These calculated values have been blurred a little, so none is exact

Compound & Symmetry & System & Functional & Remark & Binding energy (positive if they attract) (Ga_Hf(+1) + N_O(+5) → Ga_Hf–N_O(+6)) [eV] \\
\hline
ZrHfO$_{4}$ & Pc, no. 7 & N-Ga pair ($\mathrm{N_{O}}$–$\mathrm{Ga_{Hf}}$), alloy with ordered site occupancy & approximate HSE & Ga_Hf–N_O(+6) may not be converged; the host may rearrange around Ga_Hf(+1); the host may rearrange around N_O(+5); N_O(+5) may not be converged & 2.32 \\